| compound | space group | functional | DOS-weighted average phonon frequency ω_av [cm^-1] |
|---|---|---|---|
| lithium uranium bromide (Li₂UBr₆) | P3̄m1 | ML-r2SCAN+U | 117 |